# Approximate values from a learned model for known or invented materials (not simulated directly)

At the ML-r2SCAN level, Y4InGe3 in Pmm2 shows a predicted band gap of 0.00 eV.

At the ML-r2SCAN level, glassy platinum-germanium-boron (65 at.% Pt, 11 at.% Ge and 24 at.% B) (remark: a learned potential made the glass) shows an energy of formation ΔE_f of -0.27 eV atom⁻¹.

At the ML-RPBE level, the (011) surface of IrGa in Pnma shows a CO adsorption energy using the revised PBE functional of Hammer, Hansen and Nørskov of -1.60 eV.

According to ML-HSE06, a nitrogen atom occupying an oxygen lattice site in Sc2S6O21 in P-1 (remark: further charges may be stable) has a (0/−) charge transition level above the VBM of 2.37 eV.